FeTiTaO6 (P42nm) | ML-r²SCAN+U and HSE06 | electronic dielectric constant: 5.56
Rb24LaY7F48 (C2/m) | ML-r2SCAN | electronic dielectric constant: 1.97
barium oxychloride (C2/c) | ML-r²SCAN and r²SCAN+rVV10 | electronic dielectric constant: 2.90
Cs2SmTcN4 (P21/m) | ML-r2SCAN | electronic contribution to the dielectric constant from r2SCAN: 4.93
La2Ti3O9 (Pmmm) | ML-HSE06 | electronic dielectric constant: 5.45
K5PuO6 (P1) | ML-HSE06 | electronic dielectric constant: 2.95
KHf2(AsO4)3 (Iba2) | ML-HSE06 | electronic dielectric constant: 2.86
BaSr2Pt3O9 (R3m) | ML-r2SCAN | electronic dielectric constant: 6.08
CaINO5 (P2_1/c) | ML-HSE06 | electronic dielectric constant: 3.04
C2H3RbN8O2 (P-1) | ML-HSE06 | electronic dielectric constant: 2.66
Li4V5O10 (P1) | ML-HSE06 | electronic dielectric constant: 5.17
CuMg2Pa2O8 (Cmm2) | ML-r²SCAN and HSE06 | electronic dielectric constant: 4.11
silver perrhenate (I4_1/amd) | ML-HSE06 | electronic dielectric constant: 3.49
Ni(TiO)2(PO4)2·4H2O (I4/m) | ML-r²SCAN+U and HSE06 | electronic dielectric constant: 3.00
CuIrSeS (I2_12_12_1) | ML-HSE06 | electronic dielectric constant: 12.3
CdO(TeO4) (Pnma) | ML-HSE06 | electronic dielectric constant: 2.87